Estimates, from a fitted model

# ML-estimated band gap [eV]; ML-estimated bulk modulus [GPa]; ML-estimated average atomic volume [Å³]; ML-estimated heat conductivity [W/(m K)]
Al2S2Se2Zn (R-3m, #166) 3.12, 53, 21.4, 3.42
HgInSSb (R3m, #160) 0.44, 51, 29.1, 1.44
BaOSbTb 1.12, 58, 26.8, 1.80
Rb2TiAg0.06Cu1.94S4 2.19, 35.2, 23.1, 1.24
NiO10Te2Tl6 2.41, 56, 16.80, 0.97
Mn0.9Cd0.1EuTe2 1.33, 36.8, 31.0, 1.18
Eu2Te3.8Ti0.2O11 2.68, 53, 15.33, 1.64
As2GeO9 4.51, 31.1, 15.02, 4.85
Cl2HO3ScZn2 5.17, 45.0, 15.52, 2.61
Ag2ZnSn0.4Ge0.6S4 2.23, 59, 21.9, 0.62
AgCrO6Si2 3.21, 138, 10.98, 3.06
I4/mcm TaSm2MnS5 0.85, 84, 20.4, 1.45
BiHoO3 2.92, 87, 15.08, 1.50
Cu0.01Li0.99GaS2 3.93, 52, 19.86, 7.7
SrZnCl0.2F3.8 7.66, 64, 14.57, 1.52
Sr4In2Te2S5 2.33, 43.1, 27.4, 0.79